Surrogate-model predictions

1. beta-Ga2O3, N on O's site next to interstitial Co: ML-predicted HSE06 binding energy associated with N_O(+1) + Co_i(+2) → N_O–Co_i(+3) -0.46 eV
2. BAs in F-43m, Cr(i) with charge +2, zinc-blende: surrogate r2SCAN rate-limiting migration barrier 2.06 eV
3. silicon, +3 state of Br interstitial: ML-HSE06 hopping barrier for long-range diffusion 2.14 eV
4. zinc-blende indium phosphide in F-43m, pair made of Ga on the P site and a vanadium interstitial: ML-HSE06 association energy (Ga(P)^× + vanadium(i)^• → (Ga(P)–vanadium(i))^•, energy cost of separating the pair) 1.79 eV